Machine-learned estimates follow: all values approximate what the named method would give, and none is a calculation or measurement. Some random noise has been added.

Applied to titanium at an interstitial site added to a monovacancy with two Mg substituted in its first shell in Si, estimated HSE06 gives the trapping energy (energy released when the neutral cluster binds one more neutral interstitial) as 1.76 eV.
The binding energy of the complex for neutral defects (positive means attraction) for the La–Pd complex (La_Si–Pd_Si) in zinc-blende SiGe (compositionally ordered alloy), according to estimated HSE06, is about 1.3 eV.
Q: What is the estimated HSE06 binding energy (positive means attraction) for neutral pair from neutral constituents for the Cu_Ge-Fe_i associate in Ge (germanium)? A: 1.5 eV.
The E_b (neutral defects, > 0 is attractive) for the (In_{Ge}–Co_{i}) defect complex in zincblende Si0.5Ge0.5 (F-43m, No. 216, atomically ordered alloy), according to estimated HSE06, is 1.26 eV.
This section concerns an extra titanium atom between lattice sites held at the Te3V complex in diamond-cubic Ge (Fd-3m) (remark: all defects neutral), whose incremental interstitial binding energy in estimated HSE06 is about 1.40 eV.
